Estimated by a model fitted to DFT

{"formula": "SnO", "sg": "P4/nmm", "case": "diffusion of interstitial Be, tetragonal, charge state +2", "xc": "ML-r²SCAN", "migration barrier [eV]": 0.74}
{"formula": "WSe2", "sg": "P63/mmc", "case": "diffusion of interstitial Ti, bulk 2H, charge state 0", "xc": "ML-estimated r²SCAN", "migration barrier [eV]": 1.56}
{"formula": "TiN", "sg": "Fm-3m", "case": "vacancy-assisted diffusion of substitutional Pt on N sites, rock-salt", "xc": "ML-r²SCAN", "migration barrier [eV]": 3.59}
{"formula": "Si2N2O", "sg": "Cmc21", "case": "diffusion of interstitial In, orthorhombic, charge state +3", "xc": "ML-predicted r²SCAN", "migration barrier [eV]": 0.93}
{"formula": "TiO2", "sg": "P42/mnm", "case": "Mo migration by the vacancy mechanism, rutile, on Ti's site, paired with a vacancy of Ti, charge -2", "xc": "ML-HSE06", "migration barrier [eV]": 2.35}
{"formula": "TiSi2", "sg": "Fddd", "case": "Ag migration by the vacancy mechanism, C54, on Si's site, paired with a vacancy of Si", "xc": "estimated r²SCAN", "migration barrier [eV]": 1.3}
{"formula": "Si", "sg": "Fd-3m", "case": "diffusion of interstitial Se, diamond-cubic, charge state +1", "xc": "ML-r²SCAN", "migration barrier [eV]": 1.28}
{"formula": "CaF2", "sg": "Fm-3m", "case": "diffusion of interstitial As, fluorite-type, charge state +3", "xc": "estimated r²SCAN", "migration barrier [eV]": 2}